Estimates for ideal, clean interfaces

* Th₃P₄ (110)/TiCoSb (110): ML-estimated r²SCAN+rVV10 work per unit area to separate the interface into two free surfaces 2.4 J/m^2